Neural-network predictions for real and hypothetical materials (not calculations):

With ML-r²SCAN, we obtain for Ca10Mg2Np2NiN13 (P-1) (remark: without LO-TO splitting) a highest-frequency Γ mode without LO–TO splitting of 695 cm⁻¹. With ML-r2SCAN+rVV10, we obtain for Li₃ErI₆ (C2, No. 5) (remark: without LO-TO splitting) a highest-frequency Γ mode without LO–TO splitting of 239 cm⁻¹. Calculations on W₂O₄(P₂O₇) (Pnma, No. 62) with ML-r²SCAN (remark: without LO-TO splitting) yield a highest-frequency Γ mode without LO–TO splitting of 1270 cm⁻¹. Calculations on MgTiCr₃W₃ (Fm3̄m, No. 225) with ML-r²SCAN (remark: without LO-TO splitting) yield a highest-frequency Γ mode without LO–TO splitting of 362 cm⁻¹. Calculations on CaAl₂S₄ (Cc, No. 9) with ML-r²SCAN (remark: without LO-TO splitting) yield a highest-frequency Γ mode without LO–TO splitting of 525 cm⁻¹. With ML-r2SCAN+U+rVV10, we obtain for NiAl₂F₈ (C2/c, No. 15) (remark: without LO-TO splitting) a highest-frequency Γ mode without LO–TO splitting of 766 cm⁻¹. With ML-r2SCAN+rVV10, we obtain for BaYCuTe3 (Cmcm) (remark: without LO-TO splitting) a highest-frequency Γ mode without LO–TO splitting of 172 cm⁻¹. With ML-r2SCAN+rVV10, we obtain for Ca₅GeSb₂ (Pnma, No. 62) (remark: without LO-TO splitting) a highest-frequency Γ mode without LO–TO splitting of 239 cm⁻¹. Calculations on GdLaO₃ (Pnma, No. 62) with ML-PBE0 (remark: without LO-TO splitting) yield a highest-frequency Γ mode without LO–TO splitting of 596 cm⁻¹. Calculations on SrGa3SnS6 (P21/c) with ML-r2SCAN+rVV10 (remark: without LO-TO splitting) yield a highest-frequency Γ mode without LO–TO splitting of 394 cm⁻¹. Calculations on RbH₅P₂O₈ (C2/c, No. 15) with ML-r2SCAN0 (remark: without LO-TO splitting) yield a highest-frequency Γ mode without LO–TO splitting of 3097 cm⁻¹. With ML-HSEsol, we obtain for Li₂Ti₃Pd₂AuIn₃ (I4̄m2, No. 119) (remark: without LO-TO splitting) a highest-frequency Γ mode without LO–TO splitting of 414 cm⁻¹. With ML-r2SCAN+U, we obtain for NaCaNi₂(HPO₄)₂(PO₄) (C2/c, No. 15) (remark: without LO-TO splitting) a highest-frequency Γ mode without LO–TO splitting of 2895 cm⁻¹. Calculations on Mg₂VWO₆ (P2₁/c, No. 14) with ML-r2SCAN+U (remark: without LO-TO splitting) yield a highest-frequency Γ mode without LO–TO splitting of 775 cm⁻¹. Calculations on Y₅AlSi₆S₂₁ (C2, No. 5) with ML-PBE0 (remark: without LO-TO splitting) yield a highest-frequency Γ mode without LO–TO splitting of 623 cm⁻¹. With ML-r2SCAN+U, we obtain for CaNi₂O₃ (P3̄m1, No. 164) (remark: without LO-TO splitting) a highest-frequency Γ mode without LO–TO splitting of 549 cm⁻¹. Calculations on SiW₃Te₃ (P6₃/m, No. 176) with ML-r2SCAN+rVV10 (remark: without LO-TO splitting) yield a highest-frequency Γ mode without LO–TO splitting of 421 cm⁻¹. With ML-r²SCAN, we obtain for ZrO (Pnma, No. 62) (remark: without LO-TO splitting) a highest-frequency Γ mode without LO–TO splitting of 514 cm⁻¹. Calculations on Mg₂Cd₃Se₅ (Cmc2₁, No. 36) with ML-r²SCAN (remark: without LO-TO splitting) yield a highest-frequency Γ mode without LO–TO splitting of 297 cm⁻¹. With ML-r2SCAN+U, we obtain for FeCr₂O₄ (Fd3̄m, No. 227) (remark: without LO-TO splitting) a highest-frequency Γ mode without LO–TO splitting of 676 cm⁻¹. With ML-r2SCAN+U, we obtain for La2MgNiO6 (C2/m) (remark: without LO-TO splitting) a highest-frequency Γ mode without LO–TO splitting of 705 cm⁻¹. Calculations on Mg₂TiSn₂O₈ (C2/m, No. 12) with ML-r²SCAN (remark: without LO-TO splitting) yield a highest-frequency Γ mode without LO–TO splitting of 693 cm⁻¹. Calculations on BaBi₂F₁₂ (P1̄, No. 2) with ML-r2SCAN+rVV10 (remark: without LO-TO splitting) yield a highest-frequency Γ mode without LO–TO splitting of 592 cm⁻¹. With ML-r²SCAN, we obtain for RbLiTlF₅ (C2/c, No. 15) (remark: without LO-TO splitting) a highest-frequency Γ mode without LO–TO splitting of 552 cm⁻¹. With ML-r2SCAN+rVV10, we obtain for AgBi5Te8 (F-43m) (remark: without LO-TO splitting) a highest-frequency Γ mode without LO–TO splitting of 147 cm⁻¹. Calculations on spinel MgAl₂S₄ with ML-r²SCAN (remark: without LO-TO splitting) yield a highest-frequency Γ mode without LO–TO splitting of 445 cm⁻¹. Calculations on In(WO₃)Br (P2₁/c, No. 14) with ML-r2SCAN+rVV10 (remark: without LO-TO splitting) yield a highest-frequency Γ mode without LO–TO splitting of 933 cm⁻¹. Calculations on Tl₂Re₃Cl₁₈ (P1, No. 1) with ML-r2SCAN+rVV10 (remark: without LO-TO splitting) yield a highest-frequency Γ mode without LO–TO splitting of 399 cm⁻¹. Calculations on KCrO₃Cl (P1̄, No. 2) with ML-r²SCAN (remark: without LO-TO splitting) yield a highest-frequency Γ mode without LO–TO splitting of 1012 cm⁻¹. With ML-r²SCAN, we obtain for NiRhAs (P4/nmm) (remark: without LO-TO splitting) a highest-frequency Γ mode without LO–TO splitting of 301 cm⁻¹. Calculations on Fe4Si3O12 (I-43d) with ML-r²SCAN (remark: without LO-TO splitting) yield a highest-frequency Γ mode without LO–TO splitting of 1080 cm⁻¹. Calculations on Bi2Ge2O7 (Fd-3m) with ML-r²SCAN (remark: without LO-TO splitting) yield a highest-frequency Γ mode without LO–TO splitting of 728 cm⁻¹.